# Learned estimates of DFT results for real and hypothetical materials (not calculations)

When TiPtSe4 (C2/m) (at 300 K) is calculated with ML-r2SCAN+rVV10, the κ<sub>lat</sub> without phonon-isotope scattering is 11.5 W m⁻¹ K⁻¹. When K<sub>3</sub>PaO<sub>4</sub> (Fmm2, orthorhombic) is calculated with ML-r2SCAN meta-GGA, the Tr(κ<sub>L</sub>)/3 of the isotopically pure material at 300 K (BTE, r2SCAN functional) is 2.39 W m⁻¹ K⁻¹. When Rb<sub>2</sub>CeO<sub>3</sub> (C2/m, monoclinic) is calculated with ML-r2SCAN meta-GGA, the Tr(κ<sub>L</sub>)/3 of the isotopically pure material at 300 K (BTE, r2SCAN functional) is 2.49 W m⁻¹ K⁻¹. When Sb<sub>3</sub>As<sub>2</sub>S<sub>6</sub>O<sub>2</sub> (C2, monoclinic) (temperature: 300 K) is calculated with ML-r2SCAN+rVV10, the κ<sub>lat</sub> without phonon-isotope scattering is 0.72 W m⁻¹ K⁻¹. When Cu3NbSe2S2 (Cmm2) is calculated with ML-r2SCAN+rVV10, the Tr(κ<sub>L</sub>)/3 of the isotopically pure material at 300 K (BTE, r2SCAN functional) is 5.8 W m⁻¹ K⁻¹. When ordered Ba<sub>0.5</sub>SrCa<sub>0.5</sub>PaN<sub>3</sub> (Cc, monoclinic) is calculated with ML-r2SCAN meta-GGA, the Tr(κ<sub>L</sub>)/3 of the isotopically pure material at 300 K (BTE, r2SCAN functional) is 2.97 W m⁻¹ K⁻¹. When RbPt<sub>2</sub>Se<sub>3</sub> (P-3m1, trigonal) is calculated with ML-r2SCAN meta-GGA, the Tr(κ<sub>L</sub>)/3 of the isotopically pure material at 300 K (BTE, r2SCAN functional) is 2.27 W m⁻¹ K⁻¹. We ran ML-r2SCAN+rVV10 on Ca<sub>4</sub>Mg<sub>2</sub>Ga<sub>6</sub>S<sub>3</sub>O<sub>12</sub> (C2/c, monoclinic) and found that its Tr(κ<sub>L</sub>)/3 of the isotopically pure material at 300 K (BTE, r2SCAN functional) is 3.6 W m⁻¹ K⁻¹. We ran ML-r2SCAN+rVV10 on BeSiAg<sub>2</sub>Se<sub>3</sub>O (P1, triclinic) and found that its Tr(κ<sub>L</sub>)/3 of the isotopically pure material at 300 K (BTE, r2SCAN functional) is 0.72 W m⁻¹ K⁻¹. When half-Heusler GdPdBi is calculated with ML-r2SCAN meta-GGA, the Tr(κ<sub>L</sub>)/3 of the isotopically pure material at 300 K (BTE, r2SCAN functional) is 6.1 W m⁻¹ K⁻¹. We ran ML-r2SCAN+rVV10 on CdBr<sub>3</sub>Cl<sub>2</sub> (Pbca, orthorhombic) (temperature: 300) and found that its Tr(κ<sub>L</sub>)/3 of the isotopically pure material at 300 K (BTE, r2SCAN functional) is 0.52 W m⁻¹ K⁻¹. We ran ML-r2SCAN+rVV10 on Na<sub>2</sub>FeSe<sub>2</sub> (Ibam, orthorhombic) (temperature: 300 K) and found that its κ<sub>lat</sub> without phonon-isotope scattering is 1.57 W m⁻¹ K⁻¹.